Estimated by a model fitted to DFT

ML-HSE gives C in an interstitial position adjacent to F in an interstitial position in monoclinic ZrO₂ (P2₁/c, No. 14) a binding energy for (Cᵢ-Fᵢ)′′′ from Cᵢ′′ + Fᵢ′ (energy cost of separating the pair) of 0 eV.
ML-estimated HSE predicts that an In dopant on a Si site adjacent to N in an interstitial position in 3C-SiC (F-43m, No. 216) has a binding energy for neutral pair from neutral constituents (energy cost of separating the pair) of 1.51 eV.
ML-predicted r²SCAN predicts that Ga migration by the vacancy mechanism in In2O3 (Ia-3) (bixbyite, on In's site, paired with a vacancy of In, charge -3) has a migration barrier of 2.13 eV.
ML-estimated HSE predicts that an Ag dopant on a Hf site adjacent to a Zn dopant on a Zr site in ZrHfO₄ (Pc, No. 7) (ordered alloy) (remark: shallow levels aren't counted) has a (-/2-) thermodynamic transition level below the conduction band edge of 4.27 eV.
estimated HSE gives La on Hf's site next to a vacancy of Hf in monoclinic HfO2 (P21/c) (remark: shallow levels aren't counted) a (3-/5-) thermodynamic transition level above the valence band edge of 2.56 eV.
ML-r²SCAN gives C migration by the interstitial mechanism in InP (F-43m) (zinc-blende, charge -2) a migration barrier of 1.24 eV.
ML-estimated HSE gives a Sc dopant on a Si site adjacent to vanadium in an interstitial position in α-quartz SiO₂ a binding energy for (Sc(Si)-vanadiumᵢ)•• from Sc(Si)× + vanadiumᵢ•• (energy cost of separating the pair) of 1.65 eV.
ML-predicted HSE predicts that a Ga dopant on a Si site adjacent to an O vacancy in zircon (ZrSiO₄) has a binding energy for (Ga(Si)-V(O))′ from Ga(Si)′ + V(O)× (energy cost of separating the pair) of 0.78 eV.
ML-estimated HSE gives Ga on Zn's site next to Hf on Zn's site in InGaZnO4 (P2/m) (an ordered alloy) a binding energy for neutral pair from neutral constituents (energy cost of separating the pair) of -0.6 eV.
ML-HSE gives Cl in an interstitial position adjacent to vanadium in an interstitial position in anatase (TiO₂) a binding energy for (Clᵢ-vanadiumᵢ)× from Clᵢ′ + vanadiumᵢ• (energy cost of separating the pair) of 0.5 eV.
ML-estimated HSE predicts that interstitial F next to interstitial Na in zinc-blende SiGe (F-43m) (an ordered alloy) has a binding energy for neutral pair from neutral constituents (energy cost of separating the pair) of 1.66 eV.
ML-estimated HSE gives a Te dopant on an As site adjacent to Mn in an interstitial position in CuAu-I ordered GaInAs₂ (P-4m2, No. 115) (ordered alloy) a binding energy for (Te(As)-Mnᵢ)• from Te(As)• + Mnᵢ× (energy cost of separating the pair) of 0.09 eV.
estimated r²SCAN predicts that diffusion of O-site S via O vacancies in rutile GeO₂ (P4₂/mnm, No. 136) (2+ charge state) has a migration barrier of 2.72 eV.
surrogate HSE predicts that an As dopant on a N site adjacent to antisite Ga on the N sublattice in wurtzite GaN (P6₃mc, No. 186) has a binding energy for n-type limit, EF = Ec (energy cost of separating the pair) of 0.26 eV.
ML-estimated HSE gives C diffusing interstitially in zinc-blende GaAs (F-43m, No. 216) (2- charge state) a migration barrier of 1.1 eV.
surrogate HSE predicts that antisite Si on the N sublattice adjacent to a Sn dopant on a Si site in beta-Si₃N₄ (P6₃/m, No. 176) has a binding energy for (Si(N)-Sn(Si))′ from Si(N)′ + Sn(Si)× (energy cost of separating the pair) of 1.93 eV.